Estimates, from a fitted model

Columns: ML-estimated band gap [eV]; ML-estimated atomic volume Ω [Å³]
NaIn$_{3}$S$_{4.85}$Se$_{0.15}$ is 2.36 21.6
cesium tribromide is 2.53 38.1
EuLu2S4 is 1.89 23.2
Li$_{0.5}$H$_{0.5}$O$_{3}$ is 2.57 10.35
orthorhombic BaCaMgP$_{2}$ (Cmc2$_{1}$) is 1.74 26.5
tetragonal Cu$_{2}$Zn$_{0.99}$Fe$_{0.01}$GeO$_{4}$ (I-4) is 1.73 12.06
Tl$_{2}$Hg$_{0.8}$Cd$_{0.2}$SnSe$_{4}$ is 1.17 27.8
MgAl$_{2}$Se$_{4}$ is 3.46 23.8
HoFe0.9Cr0.1O3 is 2.05 11.28
Ba$_{2}$CuO$_{2}$I$_{2}$ is 1.91 26.2
AlTeBi$_{3}$O$_{9}$ is 3.01 13.50
Te$_{0.08}$S$_{0.92}$ is 2.32 26.0
Cu1.74Ag0.26ZnSnS4 (I-4) is 1.48 20.3
Sn$_{0.95}$Si$_{0.06}$In$_{0.01}$Ga$_{0.01}$Te is 0.33 31.7
Cs$_{6}$Ho$_{21}$S$_{34}$Br is 2.43 27.1
F$_{2}$ is 6.13 15.15